CaF₂(111)/ZnGa₂Se₄(001) heterojunction; ML-r2SCAN+rVV10 with HSE06 band edges; valence band offset of CaF₂ with respect to ZnGa₂Se₄: -4.90 eV